Estimated by a model fitted to DFT

Q: What does ML-r2SCAN+rVV10 give for a Fm-3m Cu(100)/I4/m Ta4N5(001) stack?
A: The ideal work of separation is 2.06 J m⁻².

Q: What does ML-r2SCAN+rVV10 give for Sr-terminated SrSnO3(010) (orthorhombic perovskite type) with an Ir(001) overlayer (remark: this method failed a lab check: a work of adhesion's change between two substrates)?
A: The ideal work of separation is 1.2 J m⁻².

Task: estimate the ML-r2SCAN+rVV10 result for a P4/mmm TiAl(001)/P6/mmm SrPd5(0001) stack.
Answer: ideal work of separation 5.33 J m⁻²

Q: What does ML-r2SCAN+rVV10 give for P-3m1 Ni2In3(01-11) on F-43m CdTe(100) (remark: this method failed a lab check: work of separation)?
A: The ideal work of separation is 0.93 J m⁻².

Task: estimate the ML-r2SCAN+rVV10 result for Im-3m Nb(110) on Pm-3m VIr3(110).
Answer: ideal work of separation 6.01 J m⁻²

Task: estimate the ML-r2SCAN+rVV10 result for an Im-3m Fe(110)/P6_3/mmc CaIn2P2(10-10) stack (remark: this method failed a lab check: work of separation).
Answer: ideal work of separation 1.91 J m⁻²

Q: What does ML-r2SCAN+rVV10 give for F-43m ZnSe(110) on P42/ncm AuI(001)?
A: The ideal work of separation is 0.17 J m⁻².

Q: What does ML-r2SCAN+rVV10 give for Pm-3m NiAl(111) on Fm-3m ThN(100)?
A: The ideal work of separation is 2.98 J m⁻².

Task: estimate the ML-r2SCAN+rVV10 result for P4/mbm Hf3Si2(100) on P42/mmc PtS(001) (remark: this method failed a lab check: work of separation).
Answer: ideal work of separation 2.82 J m⁻²

Task: estimate the ML-r2SCAN+rVV10 result for a Pnma CsPbBr3(010)/I4/m CsAgO(110) stack.
Answer: ideal work of separation 0.53 J m⁻²

Q: What does ML-r2SCAN+rVV10 give for a F-43m GaAs(110)/I4/mmm Tb2O2Te(103) stack?
A: The ideal work of separation is 0.61 J m⁻².

Q: What does ML-r2SCAN+rVV10 give for a Pm-3m Ti3AlN(110)/P6/mmm SrPd5(10-10) stack?
A: The ideal work of separation is 5.5 J m⁻².

Q: What does ML-r2SCAN+rVV10 give for a P6_3/mmc Zr3Al3C5(0001)/R-3m Bi2GeTe4(0001) stack (remark: this method failed a lab check: work of separation)?
A: The ideal work of separation is 1.33 J m⁻².

Q: What does ML-r2SCAN+rVV10 give for an I4/mmm Pt2Si(100)/C2/m Ga2O3(100) stack (remark: this method failed a lab check: work of separation)?
A: The ideal work of separation is 0.69 J m⁻².

Task: estimate the ML-r2SCAN+rVV10 result for a Pm-3m MgPd(110)/R-3m LaCuO2(01-12) stack (remark: this method failed a lab check: work of separation).
Answer: ideal work of separation 1.06 J m⁻²

Task: estimate the ML-r2SCAN+rVV10 result for an I4_1md TaP(001)/Cmcm ScSi(111) stack.
Answer: ideal work of separation 3.9 J m⁻²

Q: What does ML-r2SCAN+rVV10 give for Fm-3m Ag(110) on P213 PtAl(110)?
A: The ideal work of separation is 2.38 J m⁻².

Q: What does ML-r2SCAN+rVV10 give for an I4/mmm Y2BiO2(001)/Pm-3m TlBr(100) stack (remark: this method failed a lab check: work of separation)?
A: The ideal work of separation is 0.82 J m⁻².

Q: What does ML-r2SCAN+rVV10 give for R-3m RbHoSe2(10-14) on F-43m SiC(110)?
A: The ideal work of separation is 1.28 J m⁻².

Q: What does ML-r2SCAN+rVV10 give for Fd-3m Si(111) on R-3m RbHoS2(11-20)?
A: The ideal work of separation is 1.21 J m⁻².

Q: What does ML-r2SCAN+rVV10 give for Cr(110) on NiSi2(110) (fluorite structure) (remark: this method has passed no lab check, and failed one on pairs that react)?
A: The ideal work of separation is 3.84 J m⁻².

Q: What does ML-r2SCAN+rVV10 give for an I4/mmm NbGa3(101)/Pnma Ni2Ge(001) stack?
A: The ideal work of separation is 3.51 J m⁻².

Q: What does ML-r2SCAN+rVV10 give for a P6_3/mmc Ru(0001)/P6_222 NbGe2(10-11) stack?
A: The ideal work of separation is 4.06 J m⁻².

Q: What does ML-r2SCAN+rVV10 give for a Fm-3m Rh(100)/Cmcm CrB(010) stack?
A: The ideal work of separation is 5.33 J m⁻².